Estimated by a model fitted to DFT

crystal  functional  remark  work of separation (WoS) [J/m2]
C15 PrPt2(100)/tetragonal SnO(001) stack  ML-r2SCAN+rVV10  this method failed a lab check: work of separation  1.52
tetragonal Ta2B(001)/tetragonal InPS4(100) stack  ML-r2SCAN+rVV10  this method failed a lab check: work of separation  2.58
C2/m CuAl(001) on Fm-3m CsF(100)  ML-r2SCAN+rVV10  this method failed a lab check: work of separation  0.57
P21/c MoO2(010) on P42/mnm TaO2(101)  ML-r2SCAN+rVV10  -  2.01
cubic AcH2(111)/orthorhombic Cu2SnTe3(010) stack  ML-r2SCAN+rVV10  -  1.34
trigonal Zr5Te6(10-10)/trigonal La2O3(0001) stack  ML-r2SCAN+rVV10  this method failed a lab check: work of separation  1.15
fcc Cu(100)/bcc Cs(100) stack  ML-r2SCAN+rVV10  -  0.78
body-centered cubic K(110)/cubic Ir(110) stack  ML-r2SCAN+rVV10  -  1.5